Machine-learning estimates (not first-principles results)

- BiOF(001) on a BaAgP(101̄0) substrate: ML-r2SCAN+rVV10 with HSE06 band edges VBO (film − the substrate) -4.1 eV
- Ca₃Cu₃Ga₈ (Immm): ML-r2SCAN+rVV10 Drude plasma frequency 4.1 eV
- Sb₇Nb₇MoPoO₄₀ (Cm): ML-r2SCANh E_f -2.1 eV atom⁻¹
- Sr₅Ge₃ contact on c-BN(001): ML-r2SCAN with HSE06 band edges (remark: this method failed a lab check) n-SBH 3.3 eV
- C₁₂H₁₈Cl₂O₂PdS (P1̄): ML-HSE06 hybrid DFT predicted energy band gap 3.8 eV
- amorphous Mg22Te25Ge53: ML-r2SCAN meta-GGA (remark: a learned potential made the glass) low-frequency dielectric constant 22
- In7Bi8AuO24 (P21212), O migration by the vacancy mechanism, charge: -2, path: the easiest: ML-r2SCAN on a learned potential's paths Em 0.8 eV
- LaAg₂BiS₄ (P2/m): ML-r2SCAN+rVV10 effective hole mass 0.4 m₀
- Bi₂Ir₂O₇(111) contact to Fe₂O₃(0001): ML-r2SCAN+rVV10 with HSE06 band edges (remark: this method failed a lab check) n-SBH 1.3 eV
- Ni₆ZnGa (P4/mmm): ML-r2SCAN meta-GGA resistivity ρ at 300 K 8 μΩ cm
- AlIn2Ga3N6 (P-1), (10-1) surface: ML-r2SCAN meta-GGA valence band maximum below the vacuum level 5.4 eV
- amorphous 82HfO₂·12ZrO₂·6SiO₂: ML-r2SCAN+rVV10 (remark: a learned potential made the glass) energy of formation from the elements -3.7 eV atom⁻¹
- Y₃MgAu₃Sn₂ (Amm2): ML-r2SCAN meta-GGA Drude plasma frequency 3.0 eV
- KBa₂TcO₆ (P2₁/c): ML-r2SCAN meta-GGA effective hole mass 8 m₀
- Ti₃C₂Cl₂/1L PbI₂: ML-r2SCAN+rVV10 work of separation without relaxation 0.2 J/m^2
- Mo3Ga on 3C-SiC(001): ML-r2SCAN with HSE06 band edges (remark: this method failed a lab check) n-SBH 0.5 eV